# Machine-learning estimates for materials that may not exist (not calculations)

Calculations on the (110) surface of Y3Fe4AlO12 (I-42d) with ML-r2SCAN+U yield a VBM depth below vacuum of 5.41 eV.
With ML-r2SCAN meta-GGA, we obtain for a (010) slab of orthorhombic RbPdF5 (Imma) a VBM depth below vacuum of 7.91 eV.
Calculations on a (0001) slab of trigonal BaCd2Sb2 (P-3m1) with ML-r2SCAN meta-GGA yield a VBM depth below vacuum of 4.49 eV.
Calculations on a (01-12) slab of trigonal InRh5(OH)6F12 (P-3) with ML-r2SCAN meta-GGA yield a VBM depth below vacuum of 6.09 eV.